Formula; Symmetry; Functional; Result
HfP2O7; P2_1/c; ML-r2SCAN meta-GGA; electron Frohlich coupling 4
PtGeSe(010) [Pca2_1] deposited on CsGeI3(11-20) [R3m]; -; ML-r²SCAN+rVV10 with HSE06 band edges; conduction offset (film less substrate) -0.5 eV